| compound | theory | remark | density [g/cm³] |
|---|---|---|---|
| amorphous Fe59Ba24B9Y8 alloy | ML-DFT (r2SCAN) | a learned potential made the glass | 5.4 |
| amorphous Zr73La21Ta6 oxide | ML-r²SCAN+rVV10 | a learned potential made the glass | 5.9 |
| a-W0.72Te0.22Si0.06O1.221N0.999 | ML-r²SCAN+rVV10 | a learned potential made the glass | 7.0 |
| amorphous 54PbO–39BaO–7TeO2 (mol%) | ML-r²SCAN+rVV10 | a learned potential made the glass | 6.8 |
| amorphous Ba88Al12 oxide | ML-r²SCAN+rVV10 | a learned potential made the glass | 5.4 |
| amorphous In45Ge32Zn23 oxide | ML-r²SCAN+rVV10 | a learned potential made the glass | 5.8 |
| amorphous Sn61Zr30In9 oxide | ML-r²SCAN+rVV10 | a learned potential made the glass | 6.2 |
| a-Si0.92Mg0.08O1.568N0.234 | ML-r²SCAN+rVV10 | a learned potential made the glass | 2.4 |
| a-Si0.86Zr0.08Al0.06O1.199N0.514 | ML-r²SCAN+rVV10 | a learned potential made the glass | 2.8 |
| amorphous Ga34Ge7Te49S10 | ML-r²SCAN+rVV10 | a learned potential made the glass | 5.1 |
| amorphous 80Bi2O3–20Y2O3 (mol%) | ML-r²SCAN+rVV10 | a learned potential made the glass | 7.8 |
| amorphous Ca78Ga22 alloy | ML-DFT (r2SCAN) | a learned potential made the glass | 2.2 |
| a-Ge25Si10Te65 | ML-r²SCAN+rVV10 | a learned potential made the glass | 5.1 |
| a-Fe50P27B23 | ML-DFT (r2SCAN) | a learned potential made the glass | 6.1 |
| amorphous 53MgO–42TiO2–5SiO2 (mol%) | ML-r²SCAN+rVV10 | a learned potential made the glass | 3.5 |
| amorphous 74.6GeO2–13Al2O3–12.4MgO (mol%) | ML-r²SCAN+rVV10 | a learned potential made the glass | 3.9 |